These calculated values have been blurred a little, so none is exact

approximate r2SCAN gives the nitrogen–vacancy pair moving on the oxygen sublattice in wurtzite BeO (space group P63mc, hexagonal) (charge state -1) (remark: At the highest saddle the closed shell isn't the lowest electronic state) an energy barrier for migration within the (0 0 1) plane of 5.15 eV.
approximate r2SCAN predicts that the carbon–vacancy pair moving on the nitrogen sublattice in rock-salt ZrN (space group Fm-3m, cubic) has a barrier to long-range migration in three dimensions of 4.51 eV.